Estimates, from a fitted model

# ML-estimated bandgap [eV]
Ag<sub>2</sub>S<sub>4</sub>SiMg | 3.3
indium gallium antimonide In<sub>0.7</sub>Ga<sub>0.3</sub>Sb | 0.27
samarium orthoantimonate | 4.1
Zr<sub>3</sub>Sb<sub>4</sub>Pd<sub>3</sub> (I-43d) | 0.31
praseodymium scandium sulfide Pr<sub>1.1</sub>Sc<sub>0.9</sub>S<sub>3</sub> | 2.0
Sb0.25In0.75Cl4 | 3.0
Eu2BBr0.99Cl0.01N2 | 2.0
BaP<sub>2</sub>Se<sub>2</sub>O<sub>12</sub> | 5.1
Ag1.8Fe0.2SiSe3 | 1.6
iron nickel oxide Fe<sub>0.22</sub>Ni<sub>0.78</sub>O | 3.2
Si6AsOF5 | 2.4
Sr1.88Nb0.3Ta14.7O32 | 0.23
tin zirconium oxide Sn<sub>0.96</sub>Zr<sub>0.04</sub>O<sub>2</sub> | 4.0
Yb4CdAs4S | 0.74
NbCu3Se0.31S3.69 | 2.5
CsSr<sub>4</sub>Ga<sub>5</sub>Se<sub>11.99</sub>S<sub>0.01</sub> | 2.6